ML-r2SCAN+U gives tetragonal Ra$_{2}$Te$_{2}$O$_{7}$ (P4/n, no. 85) a Young's modulus of elasticity of 105 GPa.